Surrogate-model predictions

[surrogate HSE06] Sc2O3, Mo on interstitial sites with charge +2, bixbyite: migration barrier = 2.18 eV
[ML-estimated HSE06] ZrO2 (P21/c), Co migration by the interstitial mechanism, monoclinic, charge +3: migration barrier = 3.37 eV
[ML-estimated r2SCAN] ZnSe (F-43m), I interstitial carrying total charge -1, zinc-blende: activation energy for migration = 0.8 eV
[surrogate HSE06] WS2, Ge interstitial [-2], bulk 2H: energy barrier for diffusion (excluding formation) = 1.13 eV
[surrogate r2SCAN] 4H-SiC, In_C with a neighbouring V_C [+1]: rate-limiting migration barrier = 5.13 eV
[ML-r2SCAN] AlN, O(N) diffusing via V(N) [+4], wurtzite: migration energy = 2.46 eV
[surrogate r2SCAN] ZnO, As in interstitial configuration in the +5 charge state, wurtzite: rate-limiting migration barrier = 1.98 eV
[ML-r2SCAN] Si (Fd-3m), interstitial cobalt diffusion, diamond-cubic, charge -1: kinetic barrier to long-range diffusion = 0.31 eV
[surrogate HSE06] Cu2O, Mn interstitial [+2], cuprite: hopping barrier for long-range diffusion = 0.28 eV
[estimated r2SCAN] CdTe, +1 state of F_Te + V_Te complex, zinc-blende: migration energy = 1.64 eV
[surrogate r2SCAN] BeO (P63mc), La atom at an interstitial site in the +3 charge state, wurtzite: energy barrier for diffusion (excluding formation) = 2.54 eV
[ML-estimated HSE06] SiO2 (P3221), copper migration by the interstitial mechanism, α-quartz, charge +2: migration barrier = 0.1 eV